Surrogate-model predictions

Task: estimate the surrogate r2SCAN+rVV10 result for VP(10-10) on top of Cs2HgO2(001) (remark: this method failed a lab check: work of separation).
Answer: ideal work of separation 0.36 J m-2

Task: estimate the surrogate r2SCAN+rVV10 result for Ti3InN(100) on top of CoSi(100).
Answer: ideal work of separation 4.05 J m-2

Task: estimate the surrogate r2SCAN+rVV10 result for Ibam Na3AgO2(001) on Fm-3m LiBr(100).
Answer: ideal work of separation 0.38 J m-2

Q: What does surrogate r2SCAN+rVV10 give for C2/m MnPS3(001) on Pmn21 Cu2CdSiS4(110)?
A: The ideal work of separation is 0.26 J m-2.